Properties predicted by machine learning for possibly hypothetical materials (not first-principles results):

compound  symmetry  system  method  surface energy per unit area [J/m2]
AlInS<sub>3</sub>  P-1  (001) slab  ML-r²SCAN+rVV10  0.2